crystal & symmetry & method & result \\
\hline
LaF2In & #38 & ML-r2SCAN & ΔE_f -2.97 eV atom⁻¹ \\
Pnma Ca2Sn(100) on I41/amd ScVO4(100) & - & ML-r²SCAN+rVV10 with HSE06 band edges & band offset VBM(Ca2Sn) − VBM(ScVO4) 4.04 eV \\